At the ML-DFT-r2SCAN level, La4Ti7BeB13C2 (P-6m2) shows a R at λ = 450 nm of 48.0 %. At the ML-DFT-r2SCAN level, La12Ga3Ni9Mo2Pt (R-3m) shows a R at λ = 450 nm of 54.6 %. At the ML-DFT-r2SCAN level, Ir₈Ru₃Zn₄Zr₃ (Fmm2) shows a R at λ = 450 nm of 57.1 %. At the ML-DFT-r2SCAN level, BaGe₂Ni₃ (P6₃/mmc) shows a R at λ = 450 nm of 38.4 %. At the ML-DFT-r2SCAN level, Au₂LaPt₃ (R3m) shows a R at λ = 450 nm of 53.8 %. At the ML-DFT-r2SCAN level, Nb2AuRu3 (Pmma) shows a R at λ = 450 nm of 61.7 %. At the ML-DFT-r2SCAN level, AgCu₅Zn₄ (P4/mmm) shows a R at λ = 450 nm of 49.7 %. According to ML-DFT-r2SCAN, CoNi (P2₁/c) has a R at λ = 450 nm of 65.8 %.